Task: estimate the ML-r²SCAN+rVV10 with HSE06 band edges result for a cerium atom occupying an indium lattice site (CeIn) in Ag2In2TeSe3 (space group C2) (in the growth that favours it most) (remark: further charges may be stable).
Answer: defect formation energy E^f for a mid-gap Fermi level 1.67 eV

Q: What does ML-r2SCAN give for a neutral nitrogen vacancy defect (VN) in Y2Ta4BN3 (space group C2/m) (N-rich)?
A: The formation energy E_f is 3.82 eV.

Task: estimate the ML-r2SCAN result for the (101) surface plane of Y15HfO24 (space group C2).
Answer: work function 2.48 eV

Q: What does ML-r²SCAN with HSE06 band edges give for a uranium atom occupying an antimony lattice site (USb) in AgGeSbO5 (space group C2/c) (in the growth that favours it most) (remark: further charges may be stable)?
A: The defect formation energy E^f for a mid-gap Fermi level is 0.90 eV.

Task: estimate the ML-r2SCAN result for the (113) surface plane of Li2CeB3Se3 (space group P-4m2).
Answer: surface energy γ 0.51 J/m^2

Q: What does ML-RPBE give for the (110) surface plane of Pd2CuY (space group Fm-3m)?
A: The OOH adsorption energy using the revised PBE functional of Hammer, Hansen and Nørskov is 2.34 eV.

Q: What does ML-r2SCAN give for a neutral arsenic vacancy defect (VAs) in Sr2Mg2Zn2B3As4N3 (space group P321) (As-rich)?
A: The formation energy E_f is 3.89 eV.

Task: estimate the ML-r²SCAN+rVV10 result for Al2InBi21S36 (space group Pm).
Answer: hole mass 1.79 m_0

Task: estimate the ML-r²SCAN and r²SCAN+rVV10 result for K2Ca15SiAs26 (space group Pmn2_1).
Answer: high-frequency dielectric constant 9.4

Q: What does ML-r2SCAN give for Ga2AsP(001) with a TiGe2 overlayer?
A: The interfacial energy σ is 0.87 J/m^2.

Q: What does ML-RPBE give for the (02-21) surface plane of YAg12B6 (space group R-3m)?
A: The hydrogen adsorption energy calculated with the RPBE functional is -0.26 eV.

Task: estimate the ML-r2SCAN result for amorphous Hf56Ta31Zn13 oxide (remark: a learned potential made the glass).
Answer: static relative permittivity 19.0

Task: estimate the ML-r2SCAN result for Ni3BeSi4 (space group P-1).
Answer: bulk modulus 169 GPa

Task: estimate the ML-r²SCAN+U result for a neutral cobalt vacancy defect (VCo) in Cu2Co2O5 (space group Ima2) (Co-rich).
Answer: formation energy E_f 3.65 eV

Task: estimate the ML-r2SCAN result for the (111) surface of ZrZn2Sb (space group P4/mmm).
Answer: work function 4.22 eV

Q: What does ML-r²SCAN+rVV10 give for amorphous 57.1Ta2O5–31.9SiO2–10.9La2O3 (mol%) (remark: a learned potential made the glass)?
A: The density is 6.51 g/cm3.

Q: What does ML-r2SCAN give for amorphous 68.4SiO2–17.1Ta2O5–14.5Al2O3 (mol%) (remark: a learned potential made the glass)?
A: The estimated Eg including tail states is 3.77 eV.

Task: estimate the ML-r²SCAN+rVV10 result for the (10-12) surface of Fr3Bi2I6Br3 (space group P-3m1).
Answer: surface energy γ 0.18 J/m^2

Q: What does ML-r²SCAN+rVV10 give for the (100) surface of BaCuAgSb2 (space group P4/nmm)?
A: The work function is 3.93 eV.

Task: estimate the ML-r2SCAN result for the (001) surface plane of AgTiVO5 (space group Pnma).
Answer: ionization energy 6.65 eV

Q: What does an ML model of a dielectric-dependent hybrid + SOC give for the Sr0.5Pb0.5Ti0.75Ge0.25O3/YGa0.5In0.5O3 heterojunction grown on LaAlO3(001) (remark: this method failed a lab check)?
A: The valence band offset Ev(Sr0.5Pb0.5Ti0.75Ge0.25O3) − Ev(YGa0.5In0.5O3) is 1.25 eV.

Q: What does ML-r2SCAN give for Pt at infinite dilution in ruthenium (space group P6_3/mmc)?
A: The solution energy relative to the elemental solute is 0.10 eV.

Q: What does ML-r2SCAN give for Pd2AuSc4Ga3 (space group P-4m2)?
A: The Drude plasma frequency is 3.39 eV.

Q: What does ML-r2SCAN give for a dilute S solute in Sn (space group I-43m)?
A: The solution energy relative to the elemental solute is 0.11 eV.

Task: estimate the ML-PBEsol+U, on the structure from r²SCAN+U result for NdReO4 (space group P2_1/c).
Answer: high-frequency dielectric constant 7.91

Q: What does ML-r²SCAN+rVV10 with HSE06 band edges give for the P4_2/mnm TiO2(100)/Pn-3m Cu2O(111) heterointerface?
A: The valence band offset Ev(TiO2) − Ev(Cu2O) is -2.08 eV.

Task: estimate the ML-HSE06 result for amorphous Ta87Sc13 oxide (remark: a learned potential made the glass).
Answer: estimated Eg including tail states 4.57 eV

Task: estimate the ML-r²SCAN+rVV10 with HSE06 band edges result for PtTe2 monolayer on a Pt3Sn(111) electrode (remark: this method failed a lab check).
Answer: Schottky barrier Φn 0.86 eV

Task: estimate the ML model of a dielectric-dependent hybrid + SOC result for the BaTiO3/CaZrO3 heterojunction grown on BaTiO3(001) (remark: this method failed a lab check).
Answer: conduction band offset Ec(CaZrO3) − Ec(BaTiO3) 2.21 eV

Task: estimate the ML-r2SCAN result for Ga83Mo11W6 glass (remark: a learned potential made the glass; the modulus is about 15% above a fully relaxed glass's).
Answer: Young's modulus of elasticity 92 GPa

Task: estimate the ML-HSE06 result for KCd2IO6 (space group R3).
Answer: estimated bandgap energy 2.91 eV

Task: estimate the ML-r2SCAN result for the (010) surface plane of Bi2OS2 (space group Cmc2_1) (from the bulk band edges).
Answer: ionization energy 5.36 eV